# Properties predicted by machine learning for real and hypothetical materials (not simulated directly)

Compound; Space group; Case; Theory; Remark; Result
AlGaNi; F-43m; -; ML-r2SCAN meta-GGA; -; plasma frequency 8.46 eV
LiAs5O12; Pm; -; ML-r2SCAN+rVV10; -; hole mass 2.77 m_e
Bi2ZnMgLa; I-4m2; -; ML-r2SCAN meta-GGA; -; plasma frequency 3.89 eV
Fe2V8B7; Pnma; -; ML-r2SCAN meta-GGA; -; plasma frequency 2.25 eV
tetragonal tellurium dioxide (101)/zircon-type zirconium silicate (110) interface; -; -; ML-r2SCAN+rVV10; this method failed a lab check; work of separation 0.68 J/m²
KMgHF2; P2/m; -; ML-r2SCAN+rVV10; -; estimated band gap 5.57 eV
MgIrAuZn; Pmmm; -; ML-r2SCAN meta-GGA; -; plasma frequency 5.74 eV
AlLiGe; F-43m; H at an interstitial site, in the growth regime where the defect forms most readily; ML-r2SCAN with HSE06 band edges; further charges may be stable; formation energy with Fermi level in mid gap 1.77 eV
Zn3NiSe4; I-42m; -; ML-HSEsol; -; static permittivity 9.7
Cd2AuK; Cmcm; -; ML-r2SCAN meta-GGA; -; estimated band gap 0.00 eV
Tl2Te2S7; P1; -; ML-r2SCAN meta-GGA; -; shear modulus 5.6 GPa
VMg2N3; Cmc21; H at an interstitial site; ML-r2SCAN with HSE06 band edges; further charges may be stable; transition level above valence band (+1/0) 2.33 eV
α-W; -; single strontium impurity atom; ML-r2SCAN meta-GGA; -; heat of solution from its element 6.27 eV
In15Cu16Si5Ag4 (010); Pccm; -; an ML model of the study of adsorption in HSE06+D4 (starting from r2SCAN's structures); -; adsorption energy of Cl by HSE06+D4 -1.21 eV
tin dioxide (101) (rutile type) with a rhodium(111) overlayer; -; -; ML-r2SCAN+rVV10 with HSE06 band edges; -; electron barrier 0.33 eV
HgCd6Be2S9; P21/c; -; ML-r2SCAN meta-GGA; -; electronic permittivity by r2SCAN 5.70